Output of a DFT surrogate for real and hypothetical materials.

Q: What does ML-GW (G₀W₀@r²SCAN) give for KCdInSe3 in No. 9?
A: The estimated band gap is 2.66 eV.

Q: What does ML-r²SCAN give for CoPa2ZrS5 in No. 36?
A: The incompressibility is 100 GPa.

Q: What does ML-r²SCAN+rVV10 give for K9Na5AtCl13 in Cm?
A: The hole mass is 3.7 m_e.

Q: What does ML-r²SCAN give for crystalline CuZn on amorphous Al2O3 with 7 O/nm² between them (remark: a learned potential made the glass; this method failed a lab check)?
A: The EWF is 5.26 eV.

Q: What does ML-r²SCAN+rVV10 give for Ba5RhI5 in No. 12 (remark: without LO-TO splitting)?
A: The highest Γ-point phonon frequency is 144 cm⁻¹.

Task: estimate the ML-HSE06 with spin–orbit coupling result for In0.0625Al0.9375Sb/In0.875Ga0.125As0.125P0.875, coherently strained to (110)-oriented GaSb (remark: this method failed a lab check).
Answer: CBM of the second layer relative to the first layer -1.17 eV

Task: estimate the ML-r²SCAN+U result for Hg3Fe2O9 in No. 15.
Answer: hole mass 3.7 m_e

Task: estimate the ML-r²SCAN result for Mo3Sn/HfO2 (remark: a learned potential made the glass; this method failed a lab check).
Answer: EWF 4.08 eV